C6H5K2NaO7 (dipotassium sodium citrate) (space group P-1, triclinic) by ML-r²SCAN+rVV10 -> universal elastic anisotropy index 1.71
Nb3Pt/Ge (100) metal-semiconductor junction by ML-r²SCAN with HSE06 band edges (remark: this method failed a lab check) -> Schottky barrier to the valence band 0.14 eV
Hf3Co2PtAu3 (space group P2/m) by ML-r2SCAN -> R(450 nm) 48.8 %
Ca2TaWO6 (space group P21/c, monoclinic) by ML-r²SCAN+U -> vibrational free energy at 600 K -57 meV/atom
InGeSiAs (space group R-3, rhombohedral) by ML-r2SCAN -> electron effective mass including polaronic renormalisation 0.074 m_e
Ra6Mn5O16 (space group Cmce, orthorhombic) by ML-r²SCAN+U -> site magnetic moment (max.) 2.60 μ_B
C20H14S2 (space group P-1, triclinic) by ML-r²SCAN+rVV10 shifted to the HSE06 gap -> predicted offset of the absorption onset above the band gap 0.085 eV
Mg2Co9O14 (space group R-3, rhombohedral) by ML-r²SCAN+U -> splitting between the lowest CB and the next like-spin CB 0.03 eV